Surrogate-model predictions for known or invented materials (not first-principles results):

formula	method	n-type Schottky barrier [eV]
Be(0001) on a KCl(110) substrate	ML-r²SCAN+rVV10 with HSE06 band edges	3.92